Estimates for ideal, clean interfaces

film of trigonal Sc2C(10-10) on orthorhombic Cr3C2(001); ML-predicted r2SCAN+rVV10; interface separation energy 3.1 J/m²
film of orthorhombic antiperovskite Ba3GeO(010) on cubic RbI(110); ML-predicted r2SCAN+rVV10; interface separation energy 0.47 J/m²